1. LuAl3O6 (space group Pca21), at 300 K: ML-r2SCAN phonon thermal conductivity of the isotopically pure crystal 5.4 W m⁻¹ K⁻¹